Values estimated by a neural network for possibly hypothetical materials (not calculations):

Formula	Symmetry	Case	Functional	Remark	Result
SrCaZrSnO$_{6}$	#54	-	ML-DFT (r2SCAN)	without LO-TO splitting	highest optical phonon frequency at Γ 794 cm⁻¹
crystalline MoAlC$_{2}$ gate on HfO$_{2}$, with 4.5 interfacial O atoms per nm²	-	-	ML-DFT (r2SCAN)	a learned potential made the glass	unrelaxed interfacial separation energy per unit area 3.35 J/m^2
SrHfAgIn	#216	-	ML-DFT (r2SCAN)	-	shear modulus 24.4 GPa
Hf$_{2}$TcOs	#225	-	ML-DFT (r2SCAN)	-	predicted bandgap 0.00 eV
amorphous Ti66Si28La6 oxide	-	-	ML-hybrid DFT (HSE06)	a learned potential made the glass	predicted gap with tail states 4.20 eV
La$_{9}$In$_{5}$S$_{21}$	#146	-	ML-r2SCAN+rVV10, quasi-harmonic to first order	-	mean linear thermal expansion coefficient at 300 K from r2SCAN 9.8 ×10⁻⁶ K⁻¹
SmUN$_{3}$	#161	(11$\bar{2}$0) surface plane	ML-DFT (r2SCAN)	4f levels left out	E$_{vac}$ − E$_{VBM}$ 4.67 eV
CaLaBiFeO6	Pc	(31-1) surface	ML-DFT (r2SCAN)	-	WF 4.66 eV
Y$_{2}$Se$_{2}$Te	#71	(121) surface plane, from the bulk band edges	ML-r2SCAN+rVV10	-	E$_{vac}$ − E$_{VBM}$ 5.36 eV
NiCuGe$_{2}$	#164	-	ML-DFT (r2SCAN)	-	predicted bandgap 0.00 eV
Sc$_{3}$SbTe$_{3}$	#221	-	ML-DFT (r2SCAN)	-	plasma frequency 1.62 eV
Cd4HgS5	I-4	(120) surface	ML-DFT (r2SCAN)	-	E$_{vac}$ − E$_{VBM}$ 6.16 eV
amorphous B34N55C11 at 3.114 g/cm³	-	-	ML-DFT (r2SCAN)	a learned potential made the glass	total dielectric constant (electronic + ionic) 7.7
Sr3In2O6	P-1	-	ML-DFT (r2SCAN)	-	static dielectric constant κ 14.4
amorphous Hf92B6Si2 oxynitride with 90% N	-	-	ML-r2SCAN with HSE06's shift	a learned potential made the glass; this method failed a lab check	predicted Tauc bandgap E$_{g}$ 2.81 eV
Cu$_{3}$Rh$_{2}$Ge$_{3}$O$_{12}$	#230	-	ML-DFT (r2SCAN)	-	electron band mass 12.4 m_0
Na3Tl(NO3)4	R32	(01-18) surface	ML-DFT (r2SCAN)	-	surface energy 0.20 J/m^2
non-crystalline Te$_{0.55}$As$_{0.34}$Sn$_{0.11}$	-	-	ML-r2SCAN+rVV10	a learned potential made the glass	material density 5.57 g/cm3
CaVAgAl	Pmmm	-	ML-hybrid DFT (HSE06)	-	predicted bandgap 0.00 eV
Rh/H-terminated diamond(100)	-	-	ML-r2SCAN with HSE06 band edges	this method failed a lab check	n-SBH 4.80 eV
non-crystalline Si$_{0.63}$Ti$_{0.26}$W$_{0.06}$Al$_{0.05}$O$_{2.04}$	-	-	ML-DFT (r2SCAN)	a learned potential made the glass	total dielectric constant (electronic + ionic) 6.28
K$_{6}$Rb$_{3}$Pd$_{3}$Cl$_{10}$F$_{5}$	#156	-	ML-DFT (r2SCAN)	-	predicted bandgap 1.80 eV
double-layer GaSiTe$_{3}$	-	-	ML-r2SCAN+rVV10	this method failed a lab check	W$_{sep}$ 0.271 J/m^2
Fe$_{2}$VIn	#225	-	ML-TASK	-	predicted bandgap 0.00 eV
Zr4RuSi4	C2/m	(110) surface	ML-DFT (r2SCAN)	-	WF 3.77 eV
BaCuGe	#62	-	ML-DFT (r2SCAN)	-	room-temperature resistivity 114 μΩ-cm
Ba$_{3}$AlP$_{3}$	#64	-	ML-hybrid DFT (HSE06)	-	predicted bandgap 1.43 eV
Y$_{0.6}$P$_{0.4}$O$_{1.9}$ deposited on ML WSe$_{2}$	-	-	ML-r2SCAN with hybrid band edges	a learned potential made the glass; this method failed a lab check	electron tunneling barrier 2.60 eV
body-centered cubic W	-	arsenic dissolved at low concentration	ML-DFT (r2SCAN)	-	ΔH$_{sol}$ (elemental solute reference) 1.93 eV
non-crystalline Se$_{0.47}$Te$_{0.32}$Ge$_{0.17}$Al$_{0.04}$	-	-	ML-r2SCAN with HSE06's shift	a learned potential made the glass; this method failed a lab check	predicted Tauc bandgap E$_{g}$ 1.06 eV
double-layer MgBr$_{2}$	-	-	ML-r2SCAN+rVV10	this method failed a lab check	W$_{sep}$ 0.175 J/m^2
Ba$_{2}$NaLa$_{2}$DyCl$_{14}$	#160	-	ML-r2SCAN+rVV10	-	electron band mass 29 m_0